orthorhombic YAlRu (space group Cmcm) by ML-r2SCAN+rVV10 -> predicted electronic band gap 0.0 eV